KCa2YTe4 (Cmmm), neutral Ca vacancy, Ca-rich | ML-r2SCAN | E_f 5.88 eV